Values estimated by a neural network

ML-r2SCAN+rVV10 with HSE06 band edges run on monoclinic AlNbO4 (20-1) with a cubic MgS (100) overlayer finished: valence band offset ΔE_v (positive if lower in AlNbO4) = 1.28 eV
ML-r2SCAN+rVV10 with HSE06 band edges run on anosovite-type Ta3N5 (110) with a cubic BaS (100) overlayer finished: valence band offset ΔE_v (positive if lower in Ta3N5) = -0.15 eV
ML-r2SCAN+rVV10 with HSE06 band edges run on cubic ZnTe (110) with an orthorhombic GeSe (100) overlayer finished: valence band offset ΔE_v (positive if lower in ZnTe) = 0.48 eV
ML-r2SCAN+rVV10 with HSE06 band edges run on orthorhombic YAlO3 (001) with a tetragonal NiSi3P4 (102) overlayer, fit 2 finished: valence band offset ΔE_v (positive if lower in YAlO3) = 4.30 eV
ML-r2SCAN+rVV10 with HSE06 band edges run on orthorhombic SrSi6N8 (010) with a cubic CdS (111)A overlayer finished: valence band offset ΔE_v (positive if lower in SrSi6N8) = -0.07 eV
ML-r2SCAN+rVV10 with HSE06 band edges run on Pmn21 Ag3AsS4(110) on Fm-3m CsF(110) finished: valence band offset ΔE_v (positive if lower in CsF) = 2.11 eV
ML-r2SCAN+rVV10 with HSE06 band edges run on wolframite-type InNbO4 (010) with a monoclinic Ga2O3 (100) overlayer finished: valence band offset ΔE_v (positive if lower in InNbO4) = 0.00 eV
ML-r2SCAN+rVV10 with HSE06 band edges run on monoclinic Cu2GeS3 (010) with an orthorhombic In4Se3 (010) overlayer, fit 2 finished: valence band offset ΔE_v (positive if lower in Cu2GeS3) = 0.33 eV
ML-r2SCAN+rVV10 with HSE06 band edges run on stannite-type Cu2CdSnTe4 (001) with a rhombohedral Tl2O (0001) overlayer finished: valence band offset ΔE_v (positive if lower in Cu2CdSnTe4) = -0.55 eV
ML-r2SCAN+rVV10 with HSE06 band edges run on cubic Mg2Ge (111) with an apatite Ca5P3O12F (11-20) overlayer finished: valence band offset ΔE_v (positive if lower in Mg2Ge) = -5.16 eV
ML-r2SCAN+rVV10 with HSE06 band edges run on tetragonal Ba3In2O6 (001) with a tetragonal CuBSe2 (101) overlayer finished: valence band offset ΔE_v (positive if lower in Ba3In2O6) = 1.29 eV
ML-r2SCAN+rVV10 with HSE06 band edges run on P3221 SiO2(10-10) on I4/mmm Ca4As2O(001), fit 2 finished: valence band offset ΔE_v (positive if lower in Ca4As2O) = -4.45 eV
ML-r2SCAN+rVV10 with HSE06 band edges run on mullite-type Bi2Al4O9 (100) with a B3 BeTe (110) overlayer finished: valence band offset ΔE_v (positive if lower in Bi2Al4O9) = 1.69 eV
ML-r2SCAN+rVV10 with HSE06 band edges run on tetragonal PdSe (001) with a hexagonal Si3N4 (10-10) overlayer finished: valence band offset ΔE_v (positive if lower in PdSe) = -0.98 eV
ML-r2SCAN+rVV10 with HSE06 band edges run on cubic GaSb (100) with a tetragonal ZnSiAs2 (100) overlayer finished: valence band offset ΔE_v (positive if lower in GaSb) = -0.56 eV
ML-r2SCAN+rVV10 with HSE06 band edges run on cubic BP (100) with a tetragonal Zr3GeO8 (001) overlayer finished: valence band offset ΔE_v (positive if lower in BP) = -3.87 eV
ML-r2SCAN+rVV10 with HSE06 band edges run on tetragonal Nd2O2Te (103) with a tetragonal LaOCl (001) overlayer (remark: 4f levels left out) finished: valence band offset ΔE_v (positive if lower in Nd2O2Te) = -3.36 eV
ML-r2SCAN+rVV10 with HSE06 band edges run on orthorhombic Ag3PSe4 (010) with a chalcopyrite CuAlTe2 (110) overlayer finished: valence band offset ΔE_v (positive if lower in Ag3PSe4) = 0.51 eV
ML-r2SCAN+rVV10 with HSE06 band edges run on F-43m ZnTe(100) on Fm-3m ZrO2(111) finished: valence band offset ΔE_v (positive if lower in ZrO2) = 3.58 eV
ML-r2SCAN+rVV10 with HSE06 band edges run on P-3m1 MgBe2N2(10-11) on Imma Zn2SnO4(101) [spinel (111)] finished: valence band offset ΔE_v (positive if lower in Zn2SnO4) = 1.93 eV
ML-r2SCAN+rVV10 with HSE06 band edges run on orthorhombic GeAsSe (001) with a cubic perovskite RbCaF3 (110) overlayer finished: valence band offset ΔE_v (positive if lower in GeAsSe) = -3.58 eV
ML-r2SCAN+rVV10 with HSE06 band edges run on monoclinic LaTaO4 (100) with a tetragonal InGaSb2 (100) [zincblende (110)] overlayer finished: valence band offset ΔE_v (positive if lower in LaTaO4) = 3.81 eV
ML-r2SCAN+rVV10 with HSE06 band edges run on monoclinic TaON (100) with an orthorhombic MoO3 (100) overlayer finished: valence band offset ΔE_v (positive if lower in TaON) = -1.95 eV
ML-r2SCAN+rVV10 with HSE06 band edges run on tetragonal BaTiO3 (110) with a cubic NaCl (100) overlayer finished: valence band offset ΔE_v (positive if lower in BaTiO3) = -0.74 eV
ML-r2SCAN+rVV10 with HSE06 band edges run on hexagonal MoTe2 (0001) with a cubic BaF2 (110) overlayer, fit 2 finished: valence band offset ΔE_v (positive if lower in MoTe2) = -3.50 eV
ML-r2SCAN+rVV10 with HSE06 band edges run on tetragonal Cs2HgO2 (001) with a tetragonal LaCuOSe (102) overlayer finished: valence band offset ΔE_v (positive if lower in Cs2HgO2) = 1.36 eV
ML-r2SCAN+rVV10 with HSE06 band edges run on cubic CaO (100) with an orthorhombic ThS2 (100) overlayer finished: valence band offset ΔE_v (positive if lower in CaO) = -1.00 eV
ML-r2SCAN+rVV10 with HSE06 band edges run on P42/nmc HfO2(001) on I-42m Cu2HgGeS4(001) finished: valence band offset ΔE_v (positive if lower in Cu2HgGeS4) = -3.80 eV
ML-r2SCAN+rVV10 with HSE06 band edges run on tetragonal PtS (110) with a trigonal Te (10-10) overlayer finished: valence band offset ΔE_v (positive if lower in PtS) = 0.59 eV
ML-r2SCAN+rVV10 with HSE06 band edges run on Fm-3m NaBr(110) on P4/mmm Rb2PtCl4(201) finished: valence band offset ΔE_v (positive if lower in Rb2PtCl4) = -0.53 eV
ML-r2SCAN+rVV10 with HSE06 band edges run on cubic GaN (110) with a cubic RbH (100) overlayer finished: valence band offset ΔE_v (positive if lower in GaN) = -0.90 eV
ML-r2SCAN+rVV10 with HSE06 band edges run on half-Heusler LiAlGe (110) with a cubic AlAs (110) overlayer finished: valence band offset ΔE_v (positive if lower in LiAlGe) = -1.34 eV